Surrogate-model predictions for materials that may not exist (not first-principles results).

| Compound | Space group | Method | Absorption threshold for vertical transitions at α = 10 μm⁻¹ [eV] |
|---|---|---|---|
| Fr6HCl3F2 | C2/m | ML-r²SCAN+rVV10 shifted to the HSE06 gap | 5.2 |